Estimated by a model fitted to DFT

LiCl(100)/Rb2Te(111) stack / ML-predicted r2SCAN+rVV10 / work of separation (WoS) 0.2 J/m2
V2B3(010)/V6Si5(110) stack / ML-predicted r2SCAN+rVV10 / work of separation (WoS) 4.55 J/m2